Machine-learning estimates, not calculations

- Ni3S2 (01-12) (R32)/MoP2 (111) (Cmc21) interface: ML-predicted r²SCAN+rVV10 work of separation 2.6 J/m²
- TaN (10-11) (P-6m2)/TiO2 (101) (I41/amd) interface: ML-predicted r²SCAN+rVV10 (remark: this method failed a lab check: work of separation) work of separation 2.8 J/m²
- SrZrO3 (110) (Pm-3m)/ThSe2 (100) (Pnma) interface: ML-predicted r²SCAN+rVV10 work of separation 1.2 J/m²
- C2/m TiO(001) on Fm-3m CaF2(111): ML-predicted r²SCAN+rVV10 (remark: this method failed a lab check: work of separation) work of separation 1.1 J/m²
- CaAg (010) (Cmcm)/TbZn (110) (Pm-3m) interface: ML-predicted r²SCAN+rVV10 work of separation 1.5 J/m²
- Ti3AlN (110) (Pm-3m)/LaZn (110) (Pm-3m) interface: ML-predicted r²SCAN+rVV10 work of separation 2.7 J/m²
- W (110) (Pm-3n)/CaMg2N2 (10-11) (P-3m1) interface: ML-predicted r²SCAN+rVV10 (remark: this method failed a lab check: work of separation) work of separation 2.8 J/m²
- Pnnm Pd2B(010) on P42/m PdS(001): ML-predicted r²SCAN+rVV10 (remark: this method failed a lab check: work of separation) work of separation 2.2 J/m²
- F-43m BeSe(110) on R-3c Fe2O3(01-12): ML-predicted r²SCAN+rVV10 work of separation 1.3 J/m²
- Cu (100) (Fm-3m)/CaMg2N2 (10-11) (P-3m1) interface: ML-predicted r²SCAN+rVV10 (remark: this method failed a lab check: work of separation) work of separation 1.3 J/m²
- SrF2 (111) (Fm-3m)/AgInSe2 (110) (I-42d) interface: ML-predicted r²SCAN+rVV10 work of separation 0.3 J/m²
- SrHg (110) (Pm-3m)/LaRu2 (100) (Fd-3m) interface: ML-predicted r²SCAN+rVV10 work of separation 1.9 J/m²